Values estimated by a neural network for real and hypothetical materials

When CrH₂Ta₂ (I4cm, #108) is calculated with ML-r2SCAN, the bulk resistivity at room temperature is 20.3 μΩ-cm. When Rh₂Sc₃Y (P4/mmm, #123) is calculated with ML-r2SCAN, the bulk resistivity at room temperature is 24.8 μΩ-cm. When BBeTi (Imma, #74) is calculated with ML-r2SCAN, the bulk resistivity at room temperature is 17.5 μΩ-cm. We ran ML-PBEsol on Ba₂Cu₆Dy₂GdHg (R3, #146) and found that its bulk resistivity at room temperature is 56 μΩ-cm. When BHf₅Si₃ (P6₃/mcm, #193) is calculated with ML-r2SCAN, the bulk resistivity at room temperature is 61 μΩ-cm. When Cu₃S₄Se (P4̄3m, #215) is calculated with ML-r2SCAN, the bulk resistivity at room temperature is 53 μΩ-cm. When P₇U₄Zr₄ (R3m, #160) is calculated with ML-PBEsol + SOC, the bulk resistivity at room temperature is 84 μΩ-cm. We ran ML-PBEsol on Bi₆Fe₆Sc (P6/mmm, #191) and found that its bulk resistivity at room temperature is 94 μΩ-cm. When Sc4GeTe4 (P-3m1) is calculated with ML-r2SCAN, the bulk resistivity at room temperature is 58 μΩ-cm. We ran ML-r2SCAN on AlCo₁₄Fe₂GaNi₁₄ (P1, #1) and found that its bulk resistivity at room temperature is 5.8 μΩ-cm. When Co₃Mg₂Zn (P6₃/mmc, #194) is calculated with ML-r2SCAN, the bulk resistivity at room temperature is 15.1 μΩ-cm. When BiSnY (P6₃mc, #186) is calculated with ML-r2SCAN, the bulk resistivity at room temperature is 49 μΩ-cm. We ran ML-r2SCAN on BiLiN₂Sr (P4₂/mmc, #131) and found that its bulk resistivity at room temperature is 37.5 μΩ-cm. We ran ML-PBEsol on AlIn₃Pt₂Tm₉V (P4/mmm, #123) and found that its bulk resistivity at room temperature is 84 μΩ-cm. We ran ML-PBEsol + SOC on Au₃Sn (I4/mmm, #139) and found that its bulk resistivity at room temperature is 17.1 μΩ-cm. We ran ML-r2SCAN on Mg₂Pd₅Y (I4/mmm, #139) and found that its bulk resistivity at room temperature is 8.5 μΩ-cm. When TiSn (Pnma) is calculated with ML-PBEsol + SOC, the bulk resistivity at room temperature is 66 μΩ-cm. We ran ML-r2SCAN on Hf₈Te₇ (Fm3̄m, #225) and found that its bulk resistivity at room temperature is 113 μΩ-cm. We ran ML-r2SCAN on Co₆Fe₂Ga₃La₄Zn (P3m1, #156) and found that its bulk resistivity at room temperature is 114 μΩ-cm. When Y3Ga4Sn4 (Immm) is calculated with ML-r2SCAN, the bulk resistivity at room temperature is 41.2 μΩ-cm. When AgY (Cmcm, #63) is calculated with ML-r2SCAN, the bulk resistivity at room temperature is 35.8 μΩ-cm. We ran ML-PBEsol on Co₂Pt₁₁Rh₄Te₃ (Cmm2, #35) and found that its bulk resistivity at room temperature is 49 μΩ-cm. When Ag₂As₂Pr (I4/mmm, #139) is calculated with ML-r2SCAN, the bulk resistivity at room temperature is 32.3 μΩ-cm. When Ga₂LaRh₂ (I4/mmm, #139) is calculated with ML-r2SCAN, the bulk resistivity at room temperature is 22.1 μΩ-cm.